Machine-learning estimates, not calculations

estimated HSE run on monoclinic HfO2 in P21/c, Fe on Hf's site next to Sn on Hf's site (remark: shallow levels aren't counted) finished: ε(-/2-) − E_v = 3.36 eV